Estimated by a model fitted to DFT

Within ML-estimated HSE06, arsenic in place of one oxygen atom paired with potassium in place of one hafnium atom in polar orthorhombic HfO2 (space group Pca21) is found to have an association energy for As_O(+1) + K_Hf(-3) → As_O–K_Hf(-2) of 1.49 eV.